Calculated results with some random noise added

Formula  Symmetry  System  Functional  Remark  +2/+1 level relative to the VBM [eV]
monoclinic HfO2  P21/c  one Sc atom in place of a host Hf atom in the first coordination shell of Si on the Hf sublattice  approximate HSE06  the host may rearrange around Sc_Hf–Si_Hf(+1)  0.66